Rough figures, taken from calculations and perturbed at random

Q: What does approximate HSE06 give for the interstitial Pt atom, q = 0 in CaF2 (fluorite-type)?
A: The migration barrier (in all three dimensions) is 0.77 eV.